Formula & Symmetry & Case & Theory & Remark & Result \\
\hline
BaPd5Bi2 & Immm & (001) surface & ML-r2SCAN & - & WF 2.9 eV \\
Bi (0001)/TiN (100) junction & - & - & ML-r²SCAN+rVV10 & this method failed a lab check & work of separation 0.6 J m-2 \\
PaSb7F40 & I4/m & - & ML-r²SCAN+rVV10 & - & m$_e$* 7 m_e \\
KFeSi3O8 & P-1 & - & ML-r2SCAN & - & κ$_L$ (avg., isotopically pure, 300 K, r2SCAN-BTE) 1.8 W m⁻¹ K⁻¹ \\